ML-HSE06 + SOC gives an In₀.₁₈₇₅Al₀.₈₁₂₅As₀.₂₅Sb₀.₇₅/InAlSb (18.75% In) heterostructure grown on GaSb(001) (remark: this method failed a lab check) a conduction-band edge of the second layer above that of the first layer of 0.03 eV. ML-HSE06 + SOC gives an InAs/InAlP (75% In) heterostructure grown on InAs₀.₅₆₂₅P₀.₄₃₇₅(001) (remark: this method failed a lab check) a conduction-band edge of the second layer above that of the first layer of 0.77 eV. ML-HSE06 + SOC predicts that an In₀.₃₁₂₅Ga₀.₆₈₇₅As₀.₇₅P₀.₂₅/AlAs₀.₂₅P₀.₃₁₂₅Sb₀.₄₃₇₅ heterostructure grown on GaAs₀.₇P₀.₃(110) (remark: this method failed a lab check) has a conduction-band edge of the second layer above that of the first layer of -0.22 eV. ML-HSE06 + SOC gives an InAsSb (12.5% Sb)/AlP heterostructure grown on ZnTe(001) (remark: this method failed a lab check) a conduction-band edge of the second layer above that of the first layer of 0.50 eV. ML-HSE06 + SOC predicts that an AlAsP (93.75% P)/AlAsP (43.75% P) heterostructure grown on ZnSe₀.₅₆₂₅Te₀.₄₃₇₅(001) (remark: this method failed a lab check) has a conduction-band edge of the second layer above that of the first layer of 0.17 eV. ML-HSE06 + SOC gives an In₀.₄₃₇₅Al₀.₃₇₅Ga₀.₁₈₇₅As/AlAsP (81.25% P) heterostructure grown on InP(001) (remark: this method failed a lab check) a conduction-band edge of the second layer above that of the first layer of -0.08 eV. ML-HSE06 + SOC gives an InGaAs (6.25% In)/SiGe (87.5% Ge) heterostructure grown on In₀.₁₂₅Al₀.₈₇₅As(001) (remark: this method failed a lab check) a conduction-band edge of the second layer above that of the first layer of 0.08 eV. ML-HSE06 + SOC predicts that InSb/In0.25Al0.75As0.3125P0.6875 on Al0.375Ga0.625P(001) (remark: this method failed a lab check) has a conduction-band edge of the second layer above that of the first layer of 0.49 eV. ML-HSE06 + SOC gives a GaAs/AlAsSb (50% Sb) heterostructure grown on GaAs(001) (remark: this method failed a lab check) a conduction-band edge of the second layer above that of the first layer of 0.02 eV. ML-HSE06 + SOC predicts that an AlGaSb (12.5% Al)/AlAsSb (87.5% Sb) heterostructure grown on GaAs(001) (remark: this method failed a lab check) has a conduction-band edge of the second layer above that of the first layer of -0.20 eV. ML-HSE06 + SOC predicts that ZnO/In0.0625Al0.75Ga0.1875N on Cd0.1875Zn0.8125O(0001) (remark: this method failed a lab check) has a conduction-band edge of the second layer above that of the first layer of 0.98 eV. ML-HSE06 + SOC predicts that an In₀.₂₅Al₀.₆₈₇₅Ga₀.₀₆₂₅As/AlGaAs (37.5% Al) heterostructure grown on GaP₀.₇₅Sb₀.₂₅(001) (remark: this method failed a lab check) has a conduction-band edge of the second layer above that of the first layer of 0.20 eV. ML-HSE06 + SOC gives an In₀.₁₈₇₅Al₀.₁₂₅Ga₀.₆₈₇₅As/AlGaAs (75% Al) heterostructure grown on Al₀.₂₅Ga₀.₇₅As(110) (remark: this method failed a lab check) a conduction-band edge of the second layer above that of the first layer of 0.25 eV. ML-HSE06 + SOC predicts that an AlAsP (81.25% P)/InAlP (37.5% In) heterostructure grown on GaAs(001) (remark: this method failed a lab check) has a conduction-band edge of the second layer above that of the first layer of 0.28 eV. ML-HSE06 + SOC gives GaAs/Al0.4375In0.5625As on GaAs(001) (remark: this method failed a lab check) a conduction-band edge of the second layer above that of the first layer of 0.03 eV. ML-HSE06 + SOC gives an InAlAs (75% In)/AlAsP (6.25% P) heterostructure grown on GaSb(001) (remark: this method failed a lab check) a conduction-band edge of the second layer above that of the first layer of 0.46 eV. ML-HSE06 + SOC predicts that In0.625Al0.375Sb/AlAs0.25Sb0.75 on GaSb(001) (remark: this method failed a lab check) has a conduction-band edge of the second layer above that of the first layer of 0.03 eV. ML-HSE06 + SOC gives InAs/Al0.6875Ga0.3125As0.9375P0.0625 on In0.375Ga0.625As(001) (remark: this method failed a lab check) a conduction-band edge of the second layer above that of the first layer of 0.88 eV. ML-HSE06 + SOC predicts that Al0.625Ga0.375Sb/In0.25Ga0.75Sb on GaSb(001) (remark: this method failed a lab check) has a conduction-band edge of the second layer above that of the first layer of -0.55 eV. ML-HSE06 + SOC gives In0.625Ga0.375As/InAs0.25P0.75 on InP(001) (remark: this method failed a lab check) a conduction-band edge of the second layer above that of the first layer of 0.26 eV. ML-HSE06 + SOC gives a SiGe (25% Ge)/SiGe (87.5% Ge) heterostructure grown on Ge(110) (remark: this method failed a lab check) a conduction-band edge of the second layer above that of the first layer of 0.31 eV. ML-HSE06 + SOC predicts that an In₀.₁₈₇₅Ga₀.₈₁₂₅As₀.₃₁₂₅Sb₀.₆₈₇₅/In₀.₁₂₅Al₀.₈₇₅As₀.₁₈₇₅Sb₀.₈₁₂₅ heterostructure grown on InAs(001) (remark: this method failed a lab check) has a conduction-band edge of the second layer above that of the first layer of 0.78 eV. ML-HSE06 + SOC predicts that a GaAsP (75% P)/In₀.₁₈₇₅Al₀.₀₆₂₅Ga₀.₇₅As heterostructure grown on GaAs(001) (remark: this method failed a lab check) has a conduction-band edge of the second layer above that of the first layer of -0.28 eV. ML-HSE06 + SOC gives In0.125Ga0.875As0.5Sb0.5/In0.1875Al0.8125As on GaAs0.375Sb0.625(001) (remark: this method failed a lab check) a conduction-band edge of the second layer above that of the first layer of 0.38 eV.